Machine-learning estimates, not calculations

At the ML-r2SCAN+rVV10 level, P63/mmc BaAgP(10-10) on F-43m InP(110) shows a work of separation of 0.7 J/m².

According to ML-r2SCAN+rVV10, Fm-3m ScSb(100) on Im-3m Cs(100) has a work of separation of 0.7 J/m².

At the ML-r2SCAN+rVV10 level, a film of Ta2C(10-10) on SiSe2(110) (remark: this method failed a lab check: work of separation) shows a work of separation of 1.9 J/m².

At the ML-r2SCAN+rVV10 level, a film of InTe(111) on ScB12(100) shows a work of separation of 1.5 J/m².

At the ML-r2SCAN+rVV10 level, a film of ScB12(100) on FePt(001) shows a work of separation of 5.1 J/m².

According to ML-r2SCAN+rVV10, the Al(111)–MnP-type NiSi(111) interface (remark: this method has passed no lab check, and failed one on pairs that react) has a work of separation of 2.7 J/m².

According to ML-r2SCAN+rVV10, a film of LiPb(10-11) on Mo2GaC(0001) has a work of separation of 2.8 J/m².

At the ML-r2SCAN+rVV10 level, a film of YZn(110) on ferroelectric orthorhombic ZrO2(100) (remark: this method failed a lab check: work of separation) shows a work of separation of 1.7 J/m².

At the ML-r2SCAN+rVV10 level, the Ta(110)–GeO2(110) (rutile type) interface (remark: this method failed a lab check: a work of adhesion's change between two substrates) shows a work of separation of 2.5 J/m².

At the ML-r2SCAN+rVV10 level, a film of Na(110) on Si(100) (remark: this method failed a lab check: work of separation) shows a work of separation of 1.5 J/m².

At the ML-r2SCAN+rVV10 level, a film of Ir(111) on K2S3(010) (remark: this method failed a lab check: work of separation) shows a work of separation of 2.1 J/m².

At the ML-r2SCAN+rVV10 level, the Ca(001)–rock salt-type SrO(001) interface (remark: this method failed a lab check: a work of adhesion's change between two substrates) shows a work of separation of 0.6 J/m².

At the ML-r2SCAN+rVV10 level, Pm-3m ZrRh3(100) on Pm-3m VTc(110) shows a work of separation of 5.2 J/m².

According to ML-r2SCAN+rVV10, a film of LaSeF(10-12) on PbS(111) has a work of separation of 0.8 J/m².

At the ML-r2SCAN+rVV10 level, a film of Sb2S3(100) on RuAl2(001) shows a work of separation of 1.2 J/m².

At the ML-r2SCAN+rVV10 level, I4/mmm Tb2O2Te(103) on F-43m ZnSe(110) shows a work of separation of 0.6 J/m².

At the ML-r2SCAN+rVV10 level, a film of CuAl(001) on Ba2NF(10-14) (remark: this method failed a lab check: work of separation) shows a work of separation of 1.4 J/m².

According to ML-r2SCAN+rVV10, a film of AlP(110) on NaHoS2(10-14) has a work of separation of 0.8 J/m².

According to ML-r2SCAN+rVV10, a film of BaMg2P2(0001) on TaON(100) has a work of separation of 1 J/m².

According to ML-r2SCAN+rVV10, Pm-3m ScAl3(110) on P63/mmc YSF(10-10) (remark: this method failed a lab check: work of separation) has a work of separation of 1.2 J/m².

According to ML-r2SCAN+rVV10, a film of Hf(0001) on hexagonal La(0001) has a work of separation of 2.5 J/m².

According to ML-r2SCAN+rVV10, a film of ErAs(100) on TiO(20-1) has a work of separation of 1.9 J/m².

At the ML-r2SCAN+rVV10 level, a film of Mg(10-11) on Ba3As2O8(01-12) (remark: this method failed a lab check: work of separation) shows a work of separation of 0.9 J/m².

According to ML-r2SCAN+rVV10, a film of Pb(100) on SrMg2N2(10-11) (remark: this method failed a lab check: work of separation) has a work of separation of 0.7 J/m².

According to ML-r2SCAN+rVV10, a film of ThRh3(111) on MgTe2(100) (remark: this method failed a lab check: work of separation) has a work of separation of 2.2 J/m².

At the ML-r2SCAN+rVV10 level, a film of RbH(110) on YCuS2(100) shows a work of separation of 0.6 J/m².

According to ML-r2SCAN+rVV10, a film of GaAs(100) on Cu2ZnSnS4(100) has a work of separation of 2.8 J/m².

At the ML-r2SCAN+rVV10 level, a film of NiSb(10-11) on NbRu(111) shows a work of separation of 3.8 J/m².

At the ML-r2SCAN+rVV10 level, a film of Au(111) on Ba2NF(0001) (remark: this method failed a lab check: work of separation) shows a work of separation of 0.9 J/m².

According to ML-r2SCAN+rVV10, the Nb(110)–Co2Si-type Ni2Si(101) interface (remark: this method has passed no lab check, and failed one on pairs that react) has a work of separation of 4.4 J/m².

According to ML-r2SCAN+rVV10, a film of PrCd(110) on ScRh3(111) has a work of separation of 3.2 J/m².

According to ML-r2SCAN+rVV10, Pm-3m AuZn(100) on Pnma LaAsTe(001) (remark: this method failed a lab check: work of separation) has a work of separation of 1.4 J/m².